Estimates, from a fitted model

For each compound: ML-estimated elastic constant C12 [GPa]; ML-estimated enthalpy of formation [eV/atom]; ML-estimated volume per atom [Å³ per atom]; ML-estimated point of fusion [K]; ML-estimated Hill shear modulus [GPa]
NaPr₃CuO₃F₆ 67, -3.48, 13.36, 1526, 43.6
Al₅Ge₃ 49.9, -0.07, 18.86, 835, 36.5
La₁.₉Sr₀.₁GaO₄ 77, -3.28, 15.41, 2020, 51
Er₀.₁Mg₁.₁₂F₁.₈₈ 54, -3.65, 11.57, 1362, 43.1
Co₀.₉₅Rh₀.₀₅ 162, 0.00, 11.27, 1677, 80
Nb0.73Mo0.27 144, -0.07, 17.28, 2422, 51
Rb0.92Cs0.08 (Im-3m) 2.44, -0.02, 92.1, 329, 0.82
NaCaF3 28.8, -3.72, 13.81, 1274, 31.9
K₃Mg₂SbF₁₀ 28.9, -3.16, 14.96, 1011, 23.2
SiB2S5 (I4/mcm) 16.1, -0.63, 21.7, 770, 14.2
LiCo₄.₈Ni₀.₂ 98, 0.00, 11.52, 1362, 62
Rb₃Cu₂Br₃O₁₁ 18.5, -0.73, 17.69, 694, 12.0
Fe₅Cu₂SiO₁₁ 130, -1.74, 10.30, 1516, 63
YFe₀.₈₇O₀.₀₉₆Se₀.₀₀₄ 50, -0.33, 20.6, 1399, 34.6
germanium carbide (No. 186) 105, 0.12, 11.87, 1992, 162
GeS11Ta3Tl3 21.0, -0.80, 24.0, 1112, 17.2
Y₀.₄₃Zr₀.₅₇ 43.8, -0.09, 27.0, 1522, 27.9
Cu0.9977Pd0.0023 124, -0.01, 11.74, 1354, 48.3
SbO 28.9, -1.20, 18.10, 1057, 24.8
ZnAl₃ (No. 136) 55, -0.04, 16.65, 805, 33.3
Cs₀.₂Rb₀.₈I 4.67, -1.73, 48.9, 865, 5.6
Mo₃Sb₅.₁₄Te₁.₈₆ 72, -0.18, 22.5, 1477, 63
YPd 71, -0.86, 21.6, 1695, 30.9
Ru₀.₉₁Mn₀.₀₉ 156, 0.01, 13.63, 2259, 177
O₄SeZn₂ 41.4, -1.45, 13.75, 1063, 22.6
Fe₀.₉₈Cu₀.₀₂NO₃ 42.9, -0.79, 11.84, 762, 23.4
Na₂Ti(HO)₆ (No. 148) 28.9, -1.68, 9.41, 671, 22.3
SrLuSF₃ 43.8, -3.73, 16.83, 1682, 45.4
MgCoCu 74, -0.06, 13.93, 1061, 42.9
Cs2SeI6 10.0, -0.77, 42.6, 714, 5.7
CuH2 51, 0.13, 7.43, 599, 28.5
Mg₄Ti₃O₁₀ 127, -3.24, 10.23, 1995, 90